Crystal; Functional; Remark; EWF [eV]
film of W3Lu on hafnium oxide; ML-r²SCAN; "a learned potential made the glass; this method failed a lab check"; 3.4